Estimates, from a fitted model

For each compound: ML-estimated elastic constant c44 [gigapascals]; ML-estimated Debye characteristic temperature [kelvin]; ML-estimated enthalpy of formation from the elements [eV/atom]
Fe-Mn compound Fe0.19Mn0.81 123 423 -0.04
Mn-Ni-Pd compound MnNiPd 94 340 -0.24
SnC (tin carbide) 115 465 0.49
Fe-Co compound Fe0.4Co0.6 (Im-3m) 129 467 -0.11
Be2SnO4 (beryllium tin oxide) 105 670 -2.58
Nb6As4S6O15 22.4 302 -1.87
S4SiTi 16.9 313 -1.12
Ni-Au compound Ni0.9977Au0.0023 126 464 -0.01